Estimated by a model fitted to DFT

baddeleyite-type HfO2, interstitial N atom and substitutional La on the Hf site on neighbouring sites by estimated HSE06 => binding energy of the pair in charge state +1 0.92 eV